Estimates for ideal, clean interfaces

Within surrogate r2SCAN+rVV10, Ag(001) on B-terminated ScB$_2$(0001) (remark: this method has passed no lab check, and failed one on pairs that react) is found to have an interface separation energy of 2.9 J/m^2.

F-43m CdSe(111)A on P63/mmc BN(0001) was studied in surrogate r2SCAN+rVV10, where its work of separation per unit area equals 0.2 J/m^2.

trigonal SiO$_2$(10$\bar{1}$0) grown on tetragonal Ba$_2$ZnN$_2$(110) was studied in surrogate r2SCAN+rVV10, where its work of separation per unit area equals 3.3 J/m^2.

cubic TbZn(100) grown on orthorhombic Ba$_3$GeO(010) was studied in surrogate r2SCAN+rVV10 (remark: this method failed a lab check: work of separation), where its work of separation per unit area equals 1.4 J/m^2.